crystal	symmetry	functional	valence-band spin-splitting constant [eV Å]
Ra3Ga3O5F5	I4/mmm	ML-r²SCAN + spin-orbit coupling	0.0000